Estimates from a network trained on simulations for real and hypothetical materials (not calculations):

When Hf3Fe13Si12Ge2C2 (space group Immm) is calculated with ML-r²SCAN, the max. atomic moment is 1.4 Bohr magnetons.

When tetragonal KMnSb₂ (space group P4/nmm) is calculated with ML-r²SCAN, the max. atomic moment is 4 Bohr magnetons.

We ran ML-r²SCAN on monoclinic Ni₅Zr (space group C2/m) and found that its max. atomic moment is 0.4 Bohr magnetons.

We ran ML-r²SCAN on orthorhombic MnFe₃As₅ (space group Cmcm) and found that its max. atomic moment is 3.4 Bohr magnetons.